Estimated by a model fitted to DFT

Q: What does ML-predicted r2SCAN+rVV10 give for Fe₃O₄(111) (Fd3̄m) grown on TiC(100) (Fm3̄m)?
A: The work of separation is 2.8 J/m2.